These calculated values have been blurred a little, so none is exact

| Crystal | Space group | Case | Functional | Remark | Result |
|---|---|---|---|---|---|
| monoclinic gallia | - | complex formed by a titanium-on-gallium substitution and a chlorine-on-oxygen substitution | approximate HSE06 | - | binding energy of the complex (Cl_O⁺ + Ti_Ga⁰ ⇌ (Cl_O–Ti_Ga)⁺, positive means attraction) -0.21 eV |
| diamond cubic elemental silicon | Fd-3m | complex formed by copper in an interstitial position and a substitutional germanium dopant | approximate HSE06 | - | (+/0) thermodynamic transition level above the valence band edge 1.22 eV |
| 4H-SiC | P63mc | interstitial C next to interstitial H | approximate HSE06 | - | binding energy of the complex (E_F at midgap, positive means attraction) 2.88 eV |
| ordered Hf0.5Zr0.5O2 | Pc | oxygen divacancy, ordered arrangement of the alloy atoms | approximate HSE06 | - | (+/0) thermodynamic transition level below the conduction band edge 2.01 eV |
| lanthanum(III) oxide | P-3m1 | Pt_i diffusion, hexagonal, q=0 | approximate HSE06 | - | migration barrier in the (0 0 1) plane 0.98 eV |
| cadmium(II) telluride | F-43m | Cr_i diffusion, zinc-blende, q=+1, unpaired electrons: 5 | approximate HSE06 | The lowest form's or the saddle's largest moves, in the smaller cell and then in HSE06, add up to over 0.8 Å, so HSE06's value is less sure | migration barrier for 3D percolation 0.42 eV |
| BN | P63/mmc | Ga migration by the interstitial mechanism, hexagonal, charge +1 | approximate r2SCAN | - | migration barrier in the (0 0 1) plane 0.45 eV |
| cubic scandium(III) oxide | Ia-3 | nitrogen-on-oxygen substitution | approximate HSE06 | - | (0/-) thermodynamic transition level above the valence band edge 3 eV |
| zincite (zinc monoxide) | - | complex formed by hydrogen in an interstitial position and the zinc vacancy | approximate HSE06 | - | binding energy of the complex (neutral defects, positive means attraction) 3.98 eV |
| 2H-tungsten(IV) selenide | - | complex formed by a tantalum-on-tungsten substitution and an oxygen-on-selenium substitution | approximate HSE06 | - | binding energy of the complex (O_Se⁰ + Ta_W⁻ ⇌ (O_Se–Ta_W)⁻, positive means attraction) 0.27 eV |
| HfO2 | Pca21 | Zr on Hf's site next to interstitial O | approximate HSE06 | the host may rearrange around Zr_Hf–O_i(+2); the host may rearrange around O_i(+2) | binding energy of the complex (Zr_Hf⁰ + O_i²⁺ ⇌ (Zr_Hf–O_i)²⁺, positive means attraction) -0.5 eV |
| zinc-blende indium monophosphide | - | complex formed by a phosphorus-on-indium antisite and a carbon-on-phosphorus substitution | approximate HSE06 | - | (0/-) thermodynamic transition level above the valence band edge 0.65 eV |
| wurtzite gallium mononitride | P63mc | complex formed by the gallium vacancy and a carbon-on-nitrogen substitution | approximate HSE06 | C_N–v_Ga(+2) can rearrange into a lower defect; C_N–v_Ga(0) can rearrange into a lower defect; C_N–v_Ga can rearrange into a lower defect | (2+/0) thermodynamic transition level above the valence band edge 1.41 eV |
| hexagonal germanium oxide | - | complex formed by a silicon-on-germanium substitution and a silicon-on-germanium substitution | approximate HSE06 | - | binding energy of the complex (Si_Ge⁰ + Si_Ge⁰ ⇌ (Si_Ge–Si_Ge)⁰, positive means attraction) 0.07 eV |
| tetragonal strontium titanium oxide | I4/mcm | complex formed by the oxygen vacancy and a scandium-on-titanium substitution | approximate HSE06 | sensitive to the host's soft mode; the perfect host can distort, which the reference lacks | binding energy of the complex (E_F at the CBM, positive means attraction) -0.7 eV |
| β-Si3N4 | P63/m | B on Si's site next to Mg on Si's site | approximate HSE06 | - | binding energy of the complex (B_Si⁻ + Mg_Si²⁻ ⇌ (B_Si–Mg_Si)³⁻, positive means attraction) -0.94 eV |
| wurtzite AlN | P63mc | Si on Al's site next to a vacancy of N | approximate HSE06 | Si_Al–v_N(+4) may not be converged | binding energy of the complex (Si_Al⁺ + V_N³⁺ ⇌ (Si_Al–V_N)⁴⁺, positive means attraction) -1.72 eV |
| carbon | Fd-3m | silicon–vacancy pair | approximate HSE06 | - | binding energy of the complex (Si_C⁰ + V_C²⁻ ⇌ (Si_C–V_C)²⁻, positive means attraction) 7.8 eV |
| α-quartz SiO2 | P3221 | Zr on Si's site next to interstitial Li | approximate HSE06 | - | binding energy of the complex (E_F at midgap, positive means attraction) 0.47 eV |
| Cu2O | Pn-3m | Ar migration by the interstitial mechanism, cuprite, charge 0 | approximate r2SCAN | - | migration barrier for 3D percolation 0.13 eV |
| HfSiO4 | I41/amd | Ti on Hf's site next to Y on Hf's site | approximate HSE06 | - | binding energy of the complex (Ti_Hf⁰ + Y_Hf⁰ ⇌ (Ti_Hf–Y_Hf)⁰, positive means attraction) -0.22 eV |
| wurtzite BeO | P63mc | Li on Be's site next to interstitial H | approximate HSE06 | - | binding energy of the complex (Li_Be⁻ + H_i⁻ ⇌ (Li_Be–H_i)²⁻, positive means attraction) -0.22 eV |
| zinc-blende gallium monoarsenide | - | complex formed by the gallium vacancy and a beryllium-on-gallium substitution | approximate HSE06 | Be_Ga–v_Ga can rearrange into a lower defect; v_Ga can rearrange into a lower defect | binding energy of the complex (Be_Ga⁻ + V_Ga²⁻ ⇌ (Be_Ga–V_Ga)³⁻, positive means attraction) -0.52 eV |
| zinc-blende Si0.5Ge0.5 | - | complex formed by hydrogen in an interstitial position and a tin-on-germanium substitution, ordered arrangement of the alloy atoms | approximate HSE06 | Sn_Ge(0) can rearrange into a lower defect | binding energy of the complex (E_F at midgap, positive means attraction) -0.28 eV |